In place of calculations or measurements, all entries below give a machine-learned model's estimate of what the named method would yield. Some random noise has been added.

If surrogate r2SCAN is used for one Sn atom in place of a host Ge atom at the interface of Ge(110) with an overlayer of Rh (remark: an idealized interface), the resulting segregation energy (final minus initial energy as the dopant leaves the semiconductor interior for the best interface site) is -1.0 eV.
Next is the 1NN complex of O at an interstitial site with the Si_O substitutional defect in quartz-type GeO2 (remark: all defects neutral), where surrogate HSE06 puts the binding energy at 4.45 eV.
The entry for Sn on the Ge sublattice in the interfacial region of YSi/Ge(110) (remark: an idealized interface) records the surrogate r2SCAN segregation energy (minimum dopant energy over interface sites minus its energy within the semiconductor) as about -0.39 eV.
Surrogate r2SCAN dopant segregation energy for Ge occupying one Si site at the interface that Si(110) forms with Nb3Rh (relaxed from COD 1538197) (remark: an idealized interface): -0.1 eV.
In surrogate HSE06, the complex binding energy (sum of the two neutral formation energies minus that of the neutral pair) associated with the Ni_La substitutional defect paired with W substituting for La at nearest-neighbour distance in hexagonal La2O3 is 1.2 eV.
The surrogate r2SCAN relaxed work of separation (cost per unit area of detaching the film, with the impurity on the more favourable face) for Cu(001) on C40-type TaSi2(0001) with a sheet density of 7.6e14 H atoms per cm² between them (remark: not checked against measurements) is 1.8 J/m2.
Surrogate r2SCAN+rVV10 work of separation for Pb(001) on LaB6(111) (calcium hexaboride structure) with 5.4 atoms/nm² of H where the two meet (remark: this method has passed no lab check, and failed one on pairs that react): 0.50 J/m2.
Checked the surrogate r2SCAN dopant segregation energy (best interface site relative to the semiconductor interior, negative if the interface is preferred) for ErS on Si(111) with a single N interstitial at the interface (remark: an idealized interface) and got -2.11 eV.
This section concerns Li on the Si sublattice directly beside Ta at an interstitial site in SiGe (F-43m) (remark: all defects neutral), whose binding energy in surrogate HSE06 is about 2.5 eV.
Using surrogate HSE06, we find that the pair dissociation energy (energy needed to split the neutral pair into isolated neutral defects) for a complex of Ag substituting for Ge and interstitial vanadium at nearest-neighbour separation in SiGe, ordered as zinc blende (the real alloy is random) is 2.4 eV.
The short answer is that the surrogate r2SCAN interfacial segregation energy for Nb at an interstitial site at the interface between Zr5Ge3 and SiGe(110) (remark: an idealized interface) is -2.0 eV.
The entry for one Na atom in an interstitial position and a vacant Ce site on neighbouring sites in CeO2 records the surrogate HSE06 binding energy (separated minus paired, all defects neutral) as about 4.87 eV.
Here the interfacial work of separation (both surfaces relaxed, impurity retained by the one that binds it more strongly) for Ni(111) in contact with tetragonal zirconia-type ZrO2(001) across an interface containing 3.9 Al atoms per square nanometre (remark: this method failed a lab check: a work of adhesion's change between two substrates) is given by surrogate r2SCAN+rVV10 as about 1.5 J/m2.
Applied to Sc at an interstitial site at the Ti2AlN/Si(110) interface (remark: an idealized interface), surrogate r2SCAN gives the energy of segregation (dopant at the optimal interface site minus dopant in the semiconductor) as -2.5 eV.
The value we adopt for the surrogate HSE06 defect-defect binding energy of a single Ti interstitial and the N interstitial on neighbouring sites in CdTe (F-43m) (remark: all defects neutral) is 4.3 eV.
For an interstitial Ag atom at the interface between Rh2Sb and Si(001) (remark: an idealized interface), surrogate r2SCAN gives the segregation energy (minimum dopant energy over interface sites minus its energy within the semiconductor) as -2.2 eV.
